ML-r2SCAN+rVV10 gives amorphous Zr67Si22W11 oxide (remark: a learned potential made the glass) a Young's modulus of 100 GPa.
ML-r2SCAN+rVV10 predicts that GeSe monolayer supported on NiSi$_{2}$(110) has a unrelaxed work of separation of 0.72 J/m².